Output of a DFT surrogate for real and hypothetical materials.

crystal, space group, theory, fraction of daylight transmitted by a 10-nm-thick film [%]
ordered Hf1.5Zr1.5F, "Pmmm, no. 47", ML-r²SCAN, 22.4
LaIrAgGa2, P4/nmm, ML-r²SCAN, 30.1
Ba4PdCu, "P2/m, no. 10", ML-r²SCAN+rVV10, 54.8
Ta4Nb5Rh2, C2/m, ML-r²SCAN, 16.1